Rough figures, taken from calculations and perturbed at random

approximate HSE06 predicts that Sr on Hf's site next to W on Hf's site in monoclinic HfO2 (P21/c) (remark: the host may rearrange around Sr_Hf(0)) has a complex binding energy (energy cost of separating the pair) for neutral pair from neutral constituents of 5.36 eV.